Every entry in this file is a machine-learned estimate of what the listed functional would return, not a calculated or measured result. Some random noise has been added.

ML-estimated HSE puts the interstitial detachment energy (cost of moving the added interstitial far from the cluster, all species neutral) for the Zr_i defect attached to a vacant site bordered by two B in substitutional positions in diamond cubic Si (Fd-3m) at about 4.5 eV.
Result for a vacancy–Sb defect pair (VSi–SbSi) in zircon-type ZrSiO4, ML-estimated HSE level, binding energy (neutral pair from neutral constituents, positive means attraction): 5.04 eV.
ML-estimated r²SCAN+rVV10 relaxed work of separation for YF3(111) (β-YF3 type) covered first with 4.2 Al atoms per square nanometre and then with Au(001) (remark: this method failed a lab check: a work of adhesion's change between two substrates): about 1.1 J m⁻².
Method: ML-estimated r²SCAN; property: work of separation (relaxed separated slabs minus the joined interface, per unit area, with the impurity on its preferred side); structure: the Cu(111)/MoO2(-101) (tugarinovite type) stack with 0.67 ML of P between the layers (remark: not checked against measurements); value: 0.26 J m⁻².
The entry for a vacancy with one In and three Te on neighbouring lattice sites in Si (remark: all defects neutral) records the ML-estimated HSE total vacancy-dopant binding energy as 9.26 eV.
Using ML-estimated HSE, we find that the pair binding strength (energy by which the neutral pair lies below its separate neutral constituents) for the 1NN complex of S substituting for Mo with one Si atom in place of a host Te atom in 1L-MoTe2 is 1.80 eV.
In this work, the binding energy Eb (neutral pair from neutral constituents, > 0 is attractive) for a pair made of a Pt-on-Ge substitution and a N interstitial defect in zinc-blende SiGe (chemically ordered alloy) at the ML-estimated HSE level is 0.94 eV.
Method: ML-estimated HSE; property: pairing energy (energy cost of separating the pair) for neutral pair from neutral constituents; structure: interstitial Cr next to interstitial N in diamond cubic Si (Fd-3m); value: about 1.8 eV.
The predicted interstitial trapping energy (energy before capture minus energy after, neutral charge states throughout) for an interstitial Mo atom bound to the dopant-decorated vacancy P3V in elemental silicon-I, using ML-estimated HSE, is 2.7 eV.
ML-estimated HSE puts the E_bind (energy released on pairing) for neutral defects for the Co–O complex (Coᵢ–Oᵢ) in rutile (titania) at about 3.0 eV.
We consider a Mg–Mo defect pair (Mg(Si)–Moᵢ) in diamond cubic silicon, for which the ML-estimated HSE complex binding energy (neutral defects, isolated defects minus complex) is about 1.9 eV.
The relaxed interfacial work of separation that ML-estimated r²SCAN assigns to a film of In(101) on ScB2(10-11) (aluminium diboride type) with H impurities at 9.6e14 cm⁻² at the interface (remark: not checked against measurements) is 0.00 J m⁻².
Evaluating the association energy for neutral defects (positive if bound) for the Ca–Cu complex (Ca_Si–Cu_Si) in diamond cubic Si with ML-estimated HSE gives 1.4 eV.
Next is the Fe_i defect located at the Si(001)/amorphous HfO2 boundary (remark: an idealized interface; a learned potential made the glass), where ML-estimated r²SCAN puts the best-site segregation energy (interface minus semiconductor interior) at about -0.2 eV.
